Estimated by a model fitted to DFT

Crystal & Method & Remark & Work of separation [J/m²] \\
\hline
I4mm BaSrTi2O6(110) [perovskite (100)] on Pmc21 AlInN2(010) [wurtzite (10-10)] & ML-r²SCAN+rVV10 & - & 1.4 \\
hexagonal ZrB$_2$(10-11) covered by cubic YPd$_3$(100) & ML-r²SCAN+rVV10 & - & 3.7 \\
L-Mg$_2$NF(001) covered by orthorhombic LaRh(010) & ML-r²SCAN+rVV10 & this method failed a lab check: work of separation & 1.4 \\
P-3m1 CaZn2As2(10-11) on Pmc21 AlGaN2(010) [wurtzite (10-10)] & ML-r²SCAN+rVV10 & - & 1.2 \\
NiGe(210) (MnP type)–Pt(111) interface & ML-r²SCAN+rVV10 & this method has passed no lab check, and failed one on pairs that react & 3.4 \\
trigonal B$_2$O$_3$(01-11) covered by rock-salt NdTe(100) & ML-r²SCAN+rVV10 & this method failed a lab check: work of separation & 0.5 \\
cubic Co$_2$MnSi(110) covered by tetragonal NbTe$_4$(100) & ML-r²SCAN+rVV10 & - & 1.4 \\
Rh(111) on CdF2(111) (fluorite structure) & ML-r²SCAN+rVV10 & this method failed a lab check: a work of adhesion's change between two substrates & 1 \\
Fd-3m MgRh2O4(110) on P42/mnm MgH2(100) & ML-r²SCAN+rVV10 & - & 2.8 \\
cubic TlBr(110) covered by tetragonal CaHI(001) & ML-r²SCAN+rVV10 & - & 0.2 \\
TiSi$_2$(001) (Fddd) covered by hexagonal Hf$_3$Al$_3$C$_5$(0001) & ML-r²SCAN+rVV10 & - & 3 \\
P213 RuSi(100) on F-43m ScPtSb(100) & ML-r²SCAN+rVV10 & - & 2.9 \\
P63/mmc PtSb(10-10) on P-4m2 InGaP2(001) [zincblende (100)] & ML-r²SCAN+rVV10 & this method failed a lab check: work of separation & 1.2 \\
Ti-terminated Ti$_5$Si$_3$(10−11) (Mn5Si3 type)–Ni(111) interface & ML-r²SCAN+rVV10 & this method has passed no lab check, and failed one on pairs that react & 4.3 \\
fcc Ni(111) covered by rhombohedral HgIn(11-20) & ML-r²SCAN+rVV10 & - & 2.4 \\
P41212 Ti5Si4(001) on Pm-3m BaZrO3(100) & ML-r²SCAN+rVV10 & this method failed a lab check: work of separation & 1.9 \\
cubic TiIr$_3$(111) covered by hexagonal Ru(0001) & ML-r²SCAN+rVV10 & - & 6.2 \\
TaN(10-10) (P-6m2) covered by cubic V$_3$Si(100) & ML-r²SCAN+rVV10 & - & 2.9 \\
orthorhombic GeS(100) covered by cubic VN(100) & ML-r²SCAN+rVV10 & this method failed a lab check: work of separation & 0.8 \\
orthorhombic Cs$_2$P$_3$(111) covered by orthorhombic PdSi(011) & ML-r²SCAN+rVV10 & this method failed a lab check: work of separation & 0.7 \\
R-3m MoB2(01-12) on P63/mmc Mg(0001) & ML-r²SCAN+rVV10 & - & 2.6 \\
rhombohedral KErS$_2$(0001) covered by tetragonal Y$_2$BiO$_2$(101) & ML-r²SCAN+rVV10 & this method failed a lab check: work of separation & 1 \\
hexagonal Al$_5$C$_3$N(0001) covered by tetragonal Bi$_2$OS$_2$(001) & ML-r²SCAN+rVV10 & - & 0.5 \\
fcc Pt(111) covered by cubic LaPt$_2$(110) & ML-r²SCAN+rVV10 & - & 3.7 \\